Surrogate-model predictions for real and hypothetical materials (not first-principles results)

[ML-r2SCAN+rVV10 with HSE06 band edges] TlBiS2(10-14)/MoSe2(0001) heterojunction: valence band offset (TlBiS2 relative to MoSe2) = 0.64 eV
[ML-r2SCAN+rVV10 with HSE06 band edges] cubic ZnS(110)/tetragonal GeO2(110) heterojunction: valence band offset (ZnS relative to GeO2) = 2.20 eV